Task: estimate the ML-r2SCAN+rVV10 with HSE06 band edges result for a rhombohedral Ti8C5(0001)/orthorhombic GeAsSe(001) stack (remark: this method failed a lab check).
Answer: electron barrier height 1.2 eV

Q: What does ML-DFT (r2SCAN) give for Cd3Hg2SeS4 [Imm2, no. 44]?
A: The me* is 0.09 m₀.

Task: estimate the ML model of a dielectric-dependent hybrid+SOC result for β-AlGaO3/β-Al1.5In0.5O3 on β-Ga2O3(−201) (remark: this method failed a lab check).
Answer: conduction band offset (β-Al1.5In0.5O3 relative to β-AlGaO3) 0.2 eV

Q: What does ML-DFT (r2SCAN) give for In2AsP(001) covered by NbN?
A: The interfacial energy σ is 0.5 J/m².

Task: estimate the ML-DFT (r2SCAN) result for crystalline WN on amorphous HfSiO4 (remark: a learned potential made the glass; this method failed a lab check).
Answer: EWF 4.5 eV

Task: estimate the ML-HSE06+SOC result for the InGaAs (In content 12.5%)/In0.0625Al0.4375Ga0.5As0.375P0.625 interface on GaAs(001) (remark: this method failed a lab check).
Answer: conduction band offset (In0.0625Al0.4375Ga0.5As0.375P0.625 relative to In0.125Ga0.875As) 0.3 eV

Q: What does ML-DFT (PBEsol) give for the (10-1) surface of Sc3MgN [P21/m]?
A: The γ_surf is 1.2 J/m².

Q: What does ML-r2SCAN+rVV10 give for Be4Zr3C2 [P-3m1, no. 164]?
A: The modulus of elasticity in shear is 119 GPa.